cubic ZnCo3Se4 in No. 215 by ML-r2SCAN+U and PBEsol+U -> maximum effective transverse piezoelectric coefficient e31,f 0.108 C m⁻²
orthorhombic RuY3O in No. 63 by ML-r2SCAN -> Debye characteristic temperature 318 K